Read every value below as a machine-learned estimate of what the stated method would give, not as a calculation or measurement. Some random noise has been added.

The ML-predicted HSE06 hybrid DFT prediction for the E_bind (> 0 is attractive) for neutral pair from neutral constituents of In on Al's site next to P on As's site in zinc-blende AlAs (F-43m) is about 0.47 eV.
Checked the ML-predicted r2SCAN meta-GGA work of separation (relaxed, with the impurity staying on whichever surface gives the lower energy) for Sn (100) deposited over B at 13.6 atoms per nm² on Hf-terminated SrHfO3 (101) (remark: not checked against measurements) and got about 0.8 J/m2.
In the case of Ni on Si's site next to interstitial Ta in diamond cubic Si (Fd-3m), the Eb for neutral pair from neutral constituents (energy cost of separating the pair) from ML-predicted HSE06 hybrid DFT is 2.16 eV.
ML-predicted HSE06 hybrid DFT binding energy E_b (neutral pair from neutral constituents, > 0 is attractive) for the carbon-tungsten pair (C_N–W_i) in c-BN: 4.6 eV.
Estimated E_bind (positive if bound) for neutral defects for a vanadium substitutional on W neighboring B in an interstitial position in 2H-tungsten diselenide (#194) (ML-predicted HSE06 hybrid DFT): 1.56 eV.
Estimated interstitial detachment energy (cost of moving the added interstitial far from the cluster, all species neutral) for a vacancy with two Bi on neighbouring lattice sites in Si-I with one Ni atom in an interstitial position attached (ML-predicted HSE06 hybrid DFT): about 2.04 eV.
The predicted binding energy (positive if they attract) (between neutral defects) for the Bi_O–Al_i center in InGaZnO4 (No. 10, alloy with ordered site occupancy), using ML-predicted HSE06 hybrid DFT, is 0.8 eV.
With ML-predicted r2SCAN meta-GGA, the work of separation for the Re (0001)/Mo2C (111) junction incorporating S impurities at 1.1e15 cm⁻² (remark: not checked against measurements) is 1.8 J/m2.
If ML-predicted HSE06 hybrid DFT is used for a S atom occupying an O lattice site neighboring vanadium at an interstitial site in zircon-type ZrSiO4, the resulting Eb (neutral defects, energy cost of separating the pair) is about 0.21 eV.
At the ML-predicted HSE06 hybrid DFT level, the binding energy (positive if they attract) (between neutral defects) for Br on Ge's site next to Sc on Si's site in zinc-blende SiGe (F-43m, an ordered alloy) is 3.0 eV.
Going by ML-predicted HSE06 hybrid DFT, the pair binding energy for neutral defects (energy released on pairing) for a Cl-on-O substitution next to an Ag interstitial defect in zircon (ZrSiO₄) should be -0.36 eV.
Within ML-predicted HSE06 hybrid DFT, the E<sub>b</sub> (neutral pair from neutral constituents, isolated defects minus complex) for an oxygen-on-carbon substitution paired with a bromine-on-carbon substitution in zinc-blende SiC comes to 1.5 eV.
What does ML-predicted HSE06 hybrid DFT give for the association energy (positive means attraction) for neutral defects of substitutional B on the Zn site adjacent to the Ni interstitial in zinc-blende ZnTe? 1.17 eV.
For the binding energy (positive if they attract) (between neutral defects) for a S–Mn defect pair (S_Si–Mn_Si) in Si-I, the ML-predicted HSE06 hybrid DFT value is about 2.5 eV.
Our ML-predicted r2SCAN meta-GGA estimate of the relaxed work of separation (cost per unit area of detaching the film, with the impurity on the more favourable face) for Sb (0001) on NiSi (011) with 12.1 atoms/nm² of Si where the two meet (remark: not checked against measurements) is 0.4 J/m2.
In ML-predicted HSE06 hybrid DFT, the incremental interstitial binding energy associated with Si-I containing an interstitial vanadium atom attached to a vacancy decorated with three Al on adjacent substitutional sites (remark: all defects neutral) is 2.4 eV.
